Machine-learning estimates, not calculations

[surrogate r2SCAN+rVV10] I4/mcm W5Si3(100) on I41md TaAs(001): W_sep = 4.7 J/m²
[surrogate r2SCAN+rVV10] Pcca BiGaO3(100) on I4/mmm Ba2ZrS4(001): W_sep = 1.1 J/m²
[surrogate r2SCAN+rVV10] P-3m1 Ta2C(0001) on I41/amd Sn(101): W_sep = 3.4 J/m²
[surrogate r2SCAN+rVV10] Zr (0001)/Pt-terminated delafossite-type PtCoO2 (0001) stack (remark: this method has passed no lab check, and failed one on pairs that react): W_sep = 6.9 J/m²
[surrogate r2SCAN+rVV10] BaNiO3 (10-10) [P63/mmc] on a Rb2Se (111) [Fm-3m] substrate: W_sep = 0.7 J/m²
[surrogate r2SCAN+rVV10] Y2BiO2 (101) [I4/mmm] on a VN (100) [Fm-3m] substrate: W_sep = 1 J/m²
[surrogate r2SCAN+rVV10] FeAs2 (010) [Pnnm] on a LiZnP (110) [F-43m] substrate: W_sep = 0.7 J/m²
[surrogate r2SCAN+rVV10] NbRu (110) [P4/mmm] on a VNi3 (112) [I4/mmm] substrate: W_sep = 5.1 J/m²
[surrogate r2SCAN+rVV10] Zn (0001)/MnP-type NiGe (011) stack (remark: this method has passed no lab check, and failed one on pairs that react): W_sep = 1.6 J/m²
[surrogate r2SCAN+rVV10] TaS2 (0001) [P63/mmc] on a TaB (111) [Cmcm] substrate: W_sep = 1.9 J/m²
[surrogate r2SCAN+rVV10] NbPd3 (112) [I4/mmm] on an InAs (110) [F-43m] substrate (remark: this method failed a lab check: work of separation): W_sep = 2 J/m²
[surrogate r2SCAN+rVV10] Ti2GaN (0001) [P63/mmc] on a Ga2O3 (0001) [R-3c] substrate (remark: this method failed a lab check: work of separation): W_sep = 3.4 J/m²